# Machine-learning estimates for possibly hypothetical materials (not calculations)

Within ML-r2SCAN+rVV10, Rb3Bi2Cl9 (space group P-3m1) is found to have a cohesive energy of 3.09 eV per atom.
In4Si4As5Pt2N5 (space group R3c) was studied in ML-DFT (r2SCAN), where its cohesive energy equals 4.34 eV per atom.
Within ML-DFT (r2SCAN), KRbNa2Si4 (space group I-42d) is found to have a cohesive energy of 2.88 eV per atom.
V4MoRu3 (space group Pmmm) was studied in ML-DFT (r2SCAN), where its cohesive energy equals 5.72 eV per atom.